Estimated by a model fitted to DFT

With estimated HSE06, we obtain for Ag on Ga's site next to Mg on Ga's site in ZB GaAs (remark: shallow levels aren't counted) a 0/-1 level, VBM-referenced of 0.1 eV. With surrogate HSE06, we obtain for a nearest-neighbor pair of a nitrogen interstitial and an extra, interstitial iron atom in 4H-SiC (remark: shallow levels aren't counted) a E(+2/+1) − E_VBM of 0.28 eV. Calculations on Mn on the Al site next to interstitial Ni in wurtzite AlN with ML-HSE06 yield a fixed-charge binding energy for Mn_Al(0) + Ni_i(+1) → Mn_Al–Ni_i(+1) of 0.88 eV. With ML-HSE06, we obtain for a vacant O site and interstitial N on neighbouring sites in HfZrO4 (space group Pc) (an ordered alloy) (remark: shallow levels aren't counted) an energy of the +3/+1 transition above the valence band top of 1.95 eV.